# Estimates from a network trained on simulations (not calculations)

We ran ML-HSE06 + SOC on the GaSb₀.₅₆₂₅As₀.₄₃₇₅/GaAs heterojunction, coherently strained to (001)-oriented In₀.₂₅Ga₀.₇₅As (remark: this method failed a lab check) and found that its hole barrier from the first layer into the second is 0.53 eV. When the GaSb₀.₆₂₅As₀.₃₇₅/Al₀.₆₂₅In₀.₃₇₅Sb heterojunction, coherently strained to (001)-oriented In₀.₄₃₇₅Al₀.₅₆₂₅Sb is calculated with ML-HSE06 + SOC (remark: this method failed a lab check), the hole barrier from the first layer into the second is 0.38 eV. We ran ML-HSE06 + SOC on the Ge₀.₉₀₆₂₅Si₀.₀₉₃₇₅/Ga₀.₄₃₇₅Al₀.₅₆₂₅P heterojunction, coherently strained to (001)-oriented GaAs (remark: this method failed a lab check) and found that its hole barrier from the first layer into the second is 1.19 eV. We ran ML-HSE06 + SOC on the Hg₀.₃₇₅Zn₀.₆₂₅S₀.₃₁₂₅Te₀.₆₈₇₅/Al₀.₆₂₅In₀.₃₇₅As heterojunction, coherently strained to (110)-oriented GaSb (remark: this method failed a lab check) and found that its hole barrier from the first layer into the second is 0.02 eV. We ran ML-HSE06 + SOC on Si0.59375Ge0.40625/In0.375Ga0.625P on GaAs(110) (remark: this method failed a lab check) and found that its hole barrier from the first layer into the second is 0.58 eV. We ran ML-HSE06 + SOC on the CdSe/In₀.₈₁₂₅Ga₀.₁₈₇₅As₀.₀₆₂₅P₀.₉₃₇₅ heterojunction, coherently strained to (001)-oriented CdTe (remark: this method failed a lab check) and found that its hole barrier from the first layer into the second is -0.58 eV. When the Mg₀.₆₈₇₅Cd₀.₃₁₂₅S/In₀.₉₃₇₅Ga₀.₀₆₂₅As₀.₆₂₅P₀.₃₇₅ heterojunction, coherently strained to (110)-oriented Ge is calculated with ML-HSE06 + SOC (remark: this method failed a lab check), the hole barrier from the first layer into the second is -2.22 eV. When the In₀.₅Ga₀.₅As₀.₂₅P₀.₇₅/Al₀.₈₇₅Ga₀.₁₂₅As₀.₂₅Sb₀.₇₅ heterojunction, coherently strained to (001)-oriented GaAs is calculated with ML-HSE06 + SOC (remark: this method failed a lab check), the hole barrier from the first layer into the second is -0.84 eV. We ran ML-HSE06 + SOC on the GaP₀.₁₂₅As₀.₈₇₅/GaP₀.₄₃₇₅As₀.₅₆₂₅ heterojunction, coherently strained to (001)-oriented In₀.₀₆₂₅Ga₀.₉₃₇₅P (remark: this method failed a lab check) and found that its hole barrier from the first layer into the second is 0.20 eV. We ran ML-HSE06 + SOC on Al0.125Ga0.875N/In0.0625Al0.6875Ga0.25N on Al0.1875Ga0.8125N(10−10) (remark: this method failed a lab check) and found that its hole barrier from the first layer into the second is 0.32 eV. We ran ML-HSE06 + SOC on the CdSe₀.₅S₀.₅/In₀.₁₂₅Al₀.₁₈₇₅Ga₀.₆₈₇₅As heterojunction, coherently strained to (001)-oriented AlAs₀.₅₆₂₅P₀.₄₃₇₅ (remark: this method failed a lab check) and found that its hole barrier from the first layer into the second is -0.90 eV. When the AlSb₀.₁₂₅As₀.₈₇₅/In₀.₀₆₂₅Al₀.₃₁₂₅Ga₀.₆₂₅Sb heterojunction, coherently strained to (001)-oriented InAs is calculated with ML-HSE06 + SOC (remark: this method failed a lab check), the hole barrier from the first layer into the second is -0.64 eV. We ran ML-HSE06 + SOC on the In₀.₄₃₇₅Ga₀.₅₆₂₅As₀.₉₃₇₅P₀.₀₆₂₅/Al₀.₅In₀.₅As heterojunction, coherently strained to (001)-oriented InP (remark: this method failed a lab check) and found that its hole barrier from the first layer into the second is 0.28 eV. We ran ML-HSE06 + SOC on the Cd₀.₈₁₂₅Zn₀.₁₈₇₅Se/GaSb₀.₅As₀.₅ heterojunction, coherently strained to (001)-oriented InP (remark: this method failed a lab check) and found that its hole barrier from the first layer into the second is -1.16 eV. We ran ML-HSE06 + SOC on the AlP/MgS heterojunction, coherently strained to (110)-oriented InP (remark: this method failed a lab check) and found that its hole barrier from the first layer into the second is 1.83 eV. When the GaP/MgS₀.₅Se₀.₃₇₅Te₀.₁₂₅ heterojunction, coherently strained to (001)-oriented GaAs is calculated with ML-HSE06 + SOC (remark: this method failed a lab check), the hole barrier from the first layer into the second is 1.01 eV.